Estimates, from a fitted model

Columns: ML-estimated band gap E_g [eV]; ML-estimated isotropic shear modulus [GPa]; ML-estimated bulk modulus B [GPa]; ML-estimated high-frequency permittivity; ML-estimated highest phonon frequency [cm-1]
Li1.57Ag0.43TeS3 1.91 14 27.7 6.6 410
CaAl3.8Fe0.2O7 5.35 51 125 2.67 930
Li2ZnSe2 3.12 26 43.7 5.1 370
Rb1.94Tl0.06S 2.55 7.6 18.3 3.13 160
HoHS2O8 7.60 27 61 2.76 2000
K4MgGe2Se6 2.48 12 22.4 4.45 330
SmSr2InTe5 1.40 18 33.5 7.6 190
Cs0.03Rb0.97CeS2 2.56 22 41.2 4.04 260
Ga0.84In0.16Se (P-6m2) 1.93 18 33.7 7.4 310
Mg3Ag2(SnS4)2 2.23 21 55 5.7 380
Pb2ZnGe2Se6O 1.79 16 34.7 7.8 590
ZnIn2Se3.3Te0.7 1.71 19 37.1 6.9 220
ErOCl0.53I0.47 4.87 26 44.2 4.07 570
Sr2Ga2O5 4.68 50 110 3.31 760
TbV2Er0.2Bi0.8O8 (I4_1/amd) 2.77 43 120 4.51 900
Ag6AsS5Br 1.39 12 43.7 6.6 380
Gd(InO2)3 3.29 62 163 4.10 640
Co(SnP)3 0.48 51 80 22.4 350
Ce4Pt(BiS5)2 0.97 29 67 9.1 320
SrLu2O4 (strontium lutetium oxide) 5.36 73 128 3.88 630
MgYAgTe3 1.45 19 39.1 8.0 210
Li3Ni0.1Co1.9SbS6 1.37 19 40.7 5.9 430
Mg3AsS4Cl 3.09 22 39.1 4.48 450
Sn0.8Ge0.2S (Pnma) 1.26 21 35.7 12.2 310